Calculated results with some random noise added

compound & symmetry & case & functional & remark & result \\
\hline
CaF2 & - & Ca-site Mg with an adjacent Ca vacancy in the -2 charge state, fluorite-type & approximate HSE06 & - & hopping barrier for long-range diffusion (in all three dimensions) 1.47 eV \\
3C-SiC & - & S on interstitial sites [+2] & approximate HSE06 & - & migration barrier (in all three dimensions) 2.54 eV \\
TiN & - & vacancy-mediated Mo_Ti (V_Ti partner), rock-salt & approximate r2SCAN & The test that the top is a first-order saddle didn't settle & rate-limiting migration barrier (in all three dimensions) 4.12 eV \\
ZrO2 & P21/c & Al_int in the +3 charge state, monoclinic & approximate r2SCAN & - & activation energy for migration (within the (1 0 0) plane) 2.49 eV \\
GaP & F-43m & Hf on Ga moving with a neighbouring V_Ga with charge -2, zinc-blende & approximate HSE06 & - & migration energy (in all three dimensions) 1.58 eV \\
rock-salt TiC & - & H interstitial & approximate r2SCAN & - & activation energy for migration (in all three dimensions) 0.89 eV \\
HfZrO4 & Pc & Co in interstitial configuration [+3], ordered ferroelectric & approximate r2SCAN & At the highest saddle the closed shell isn't the lowest electronic state; If the spin changes on the way, to 2 unpaired electrons, the barrier in r2SCAN in the smaller cell could be as low as 3.18 eV; If the spin changes on the way, to 4 unpaired electrons, the barrier in r2SCAN could be as low as 2.86 eV; If the spin changes on the way, to 4 unpaired electrons, the barrier in HSE06 could be as low as 2.88 eV & energy barrier for diffusion (excluding formation) (along [1 0 0]) 3.28 eV \\
C & Fd-3m & Cl interstitial [+1], diamond-cubic & approximate r2SCAN & - & migration barrier (in all three dimensions) 0.78 eV \\
AlAs & - & H atom at an interstitial site in the -1 charge state, zinc-blende & approximate r2SCAN & - & hopping barrier for long-range diffusion (in all three dimensions) 1.31 eV \\
BN & - & H interstitial carrying total charge -1, hexagonal & approximate r2SCAN & - & migration energy (within the (0 0 1) plane) 0.12 eV \\
Ge & Fd-3m & Sn migration by the interstitial mechanism, diamond-cubic, charge 0 & approximate r2SCAN & The lowest form's or the saddle's largest moves, in the smaller cell and then in HSE06, add up to over 0.8 Å, so HSE06's value is less sure & migration barrier (in all three dimensions) 1.22 eV \\
rutile GeO2 & - & mobile interstitial Ta in the +5 charge state & approximate HSE06 & r2SCAN's barrier changed by -0.85 eV from the smaller supercell to the larger, so it may not be converged in the cell's size; In r2SCAN a form with the displaced host atom further from the guest, or the host further rearranged, lies up to 0.8 eV below the lowest compact form & diffusion barrier (in all three dimensions) 1.84 eV \\
bixbyite In2O3 & - & Mg_In + V_In complex with charge -4 & approximate HSE06 & The guest and the vacancy have formal charges of one sign, so they may repel, and be kept together only by the definition & migration barrier (in all three dimensions) 2.42 eV \\
SnO & - & Sb interstitial [-1], tetragonal & approximate r2SCAN & - & rate-limiting migration barrier (within the (0 0 1) plane) 0.17 eV \\
HfSiO4 & - & Mg atom at an interstitial site, q = +2, zircon-type & approximate r2SCAN & - & rate-limiting migration barrier (along [0 0 1]) 0.43 eV \\
fcc Ag & - & In on the Ag site paired with a Ag vacancy & approximate r2SCAN & - & migration barrier (in all three dimensions) 0.54 eV \\
Si2N2O & Cmc21 & Ag migration by the interstitial mechanism, orthorhombic, charge +1 & approximate r2SCAN & - & migration barrier (along [0 0 1]) 0.31 eV \\
LiTaO3 & - & interstitially diffusing Si with charge +2, rhombohedral & approximate r2SCAN & - & hopping barrier for long-range diffusion (in all three dimensions) 3.12 eV \\
β-Si3N4 & - & C interstitial, q = -2 & approximate r2SCAN & - & rate-limiting migration barrier (along [0 0 1]) 1.58 eV \\
rutile TiO2 & - & diffusing Zn interstitials carrying total charge +2 & approximate r2SCAN & - & migration energy (along [0 0 1]) 0.06 eV \\
ZnS & - & Ru in interstitial configuration with charge 0, zinc-blende, unpaired electrons: 2 & approximate r2SCAN & - & energy barrier for diffusion (excluding formation) (in all three dimensions) 0.44 eV \\
Pt & - & diffusing He interstitials, fcc & approximate r2SCAN & - & migration barrier (in all three dimensions) 0.01 eV \\
niobium (Nb) & - & vacancy-mediated vanadium diffusion on the Nb sublattice & approximate r²SCAN & - & energy barrier for three-dimensional migration 1.29 eV \\
YOF & - & mobile interstitial La with charge +3, rhombohedral & approximate HSE06 & In r2SCAN the search met a form with two or more host atoms on other elements' sites, 3.7 eV under the path's top & migration barrier (within the (0 0 1) plane) 4.51 eV \\
LaAlO3 & R-3c & interstitial Ti diffusion, rhombohedral, charge +4 & approximate r2SCAN & In r2SCAN a form with the displaced host atom further from the guest, or the host further rearranged, lies up to 0.3 eV below the lowest compact form & activation energy for migration (in all three dimensions) 2.28 eV \\
HfO2 & P21/c & diffusing Pd interstitials with charge 0, monoclinic & approximate r2SCAN & - & diffusion barrier (within the (1 0 0) plane) 2.2 eV \\
Y2O3 & Ia-3 & interstitial Co atom in the +1 charge state, bixbyite, unpaired electrons: 2 & approximate r2SCAN & - & rate-limiting migration barrier (in all three dimensions) 1.1 eV \\
Cu2O & Pn-3m & 0 state of Co(i), cuprite, unpaired electrons: 3 & approximate r2SCAN & The search reached its limit of time before it had tried every likely hop, so a lower path is likelier than usual; Not every hop of the path was converged in the final supercell & hopping barrier for long-range diffusion (in all three dimensions) 1.02 eV \\
InGaZnO4 & P2/m & lithium migration by the interstitial mechanism, ordered crystalline, charge +1 & approximate HSE06 & - & diffusion barrier (along [0 1 0]) 0.26 eV \\
rock-salt ZrN & - & Ag substituting Zr and migrating via a Zr vacancy & approximate r2SCAN & - & activation energy for migration (in all three dimensions) 3.73 eV \\
GaAs & F-43m & interstitial Hf diffusion, zinc-blende, charge +2, unpaired electrons: 2 & approximate HSE06 & The search reached its limit of time before it had tried every likely hop, so a lower path is likelier than usual; If the spin changes on the way, to 0 unpaired electrons, the barrier in r2SCAN could be as low as 0.98 eV; If the spin changes on the way, to 0 unpaired electrons, the barrier in HSE06 could be as low as 1.01 eV & migration barrier (in all three dimensions) 2.34 eV \\
zinc-blende CdTe & - & C atom at an interstitial site in charge state 0, unpaired electrons: 2 & approximate r2SCAN & If the spin changes on the way, to 0 unpaired electrons, the barrier in r2SCAN could be as low as 0.78 eV; If the spin changes on the way, to 0 unpaired electrons, the barrier in HSE06 could be as low as 0.80 eV & long-range migration barrier (in all three dimensions) 1.19 eV \\